Estimated by a model fitted to DFT

pyrochlore Gd2Sn2O7(110) grown on tetragonal Ba3SiO5(112); estimated r²SCAN+rVV10; ideal work of separation 0.94 J m-2
Pm-3m YMg(100) on Cc Cu2SiS3(010); estimated r²SCAN+rVV10 (remark: this method failed a lab check: work of separation); ideal work of separation 2.88 J m-2
film of Cu3Au(111) on Zr-ended SrZrO3(101) (orthorhombic perovskite structure); estimated r²SCAN+rVV10 (remark: this method failed a lab check: a work of adhesion's change between two substrates); ideal work of separation 1.05 J m-2
Cmcm ZrSi(001) on P-3m1 MgCl2(0001); estimated r²SCAN+rVV10 (remark: this method failed a lab check: work of separation); ideal work of separation 0.3 J m-2
film of Cu3Au(111) on HfSi(111) (FeB structure); estimated r²SCAN+rVV10 (remark: this method has passed no lab check, and failed one on pairs that react); ideal work of separation 2.82 J m-2
cubic LaSn3(111) grown on trigonal CaIr2P2(0001); estimated r²SCAN+rVV10 (remark: this method failed a lab check: work of separation); ideal work of separation 2.02 J m-2
pyrochlore Bi2Ir2O7(110) grown on rhombohedral Sr3P2O8(01-12); estimated r²SCAN+rVV10 (remark: this method failed a lab check: work of separation); ideal work of separation 1.25 J m-2
Cmcm Zr3AlN(001) on Pm-3m YB6(111); estimated r²SCAN+rVV10; ideal work of separation 2.51 J m-2
trigonal SiTe2(0001) grown on cubic LaPd3(110); estimated r²SCAN+rVV10; ideal work of separation 1.88 J m-2
cubic Mo3Ga(100) grown on tetragonal Ta5Ge3(110); estimated r²SCAN+rVV10; ideal work of separation 4.7 J m-2
P-AuBr(001) grown on cubic PbTiO3(100); estimated r²SCAN+rVV10; ideal work of separation 0.34 J m-2
P6/mmm ZrB2(10-11) on F-43m InAs(110); estimated r²SCAN+rVV10 (remark: this method failed a lab check: work of separation); ideal work of separation 1.65 J m-2